IrIn2 in Cmcm, No. 63 was studied in ML-r2SCAN, where its reflectance (dip in reflectance) equals 40.8 %. Within ML-r2SCAN, Ca4Ni2Ru in R-3m is found to have a reflectance (dip in reflectance) of 47.9 %. Zr2Cu3 in P4/mbm, No. 127 was studied in ML-r2SCAN, where its reflectance (dip in reflectance) equals 46.8 %. CoIn5 in C2/m was studied in ML-r2SCAN, where its reflectance (dip in reflectance) equals 64.6 %. Within ML-r2SCAN, HfPd in R3m, No. 160 is found to have a reflectance (dip in reflectance) of 34.8 %. Within ML-r2SCAN, Sb3Ag7In2 in I4/mmm, No. 139 is found to have a reflectance (dip in reflectance) of 56.3 %. La3Pt2Ag in P4/mmm, No. 123 was studied in ML-r2SCAN, where its reflectance (dip in reflectance) equals 41.4 %. Within ML-r2SCAN, Y5Ru4Ga in P4/mmm is found to have a reflectance (dip in reflectance) of 39.6 %. Within ML-r2SCAN, Ba4Mg6Ni5As5 in Pmmn is found to have a reflectance (dip in reflectance) of 34.4 %. Ba6Pt2As in C2/m was studied in ML-r2SCAN, where its reflectance (dip in reflectance) equals 20.1 %. Within ML-r2SCAN, Rh2Au7 in P-31m, No. 162 is found to have a reflectance (dip in reflectance) of 55.1 %. Within ML-r2SCAN+rVV10, Ca2ZrIAs4 in I-4m2, No. 119 is found to have a reflectance (dip in reflectance) of 30.3 %. Within ML-r2SCAN, BaPtSn2 in P2_1/m, No. 11 is found to have a reflectance (dip in reflectance) of 40.0 %. Within ML-r2SCAN, YbNi2Ga2C in I4/mmm, No. 139 is found to have a reflectance (dip in reflectance) of 41.1 %. Within ML-r2SCAN+rVV10, Pd5As3 in Pmc2_1, No. 26 is found to have a reflectance (dip in reflectance) of 47.6 %. Ba3Ag2Ta4 in C2/m was studied in ML-r2SCAN+rVV10, where its reflectance (dip in reflectance) equals 43.2 %. CrRhPdGa in F-43m, No. 216 was studied in ML-r2SCAN, where its reflectance (dip in reflectance) equals 44.7 %. RhAl2 in Pnma, No. 62 was studied in ML-r2SCAN, where its reflectance (dip in reflectance) equals 40.7 %. Nb2FeNi2Mo in Imm2, No. 44 was studied in ML-r2SCAN, where its reflectance (dip in reflectance) equals 57.4 %. La6NiN5 in C2/m, No. 12 was studied in ML-r2SCAN, where its reflectance (dip in reflectance) equals 22.0 %. Within ML-r2SCAN, CaPdAl3 in I4mm, No. 107 is found to have a reflectance (dip in reflectance) of 46.7 %. ZrTiNi in Cmcm, No. 63 was studied in ML-r2SCAN, where its reflectance (dip in reflectance) equals 49.8 %. Within ML-r2SCAN, Y6Pt13Al4 in Im-3m, No. 229 is found to have a reflectance (dip in reflectance) of 43.2 %. Within ML-r2SCAN+rVV10, Sr2Mg3Al13CrP in R-3 is found to have a reflectance (dip in reflectance) of 63.7 %.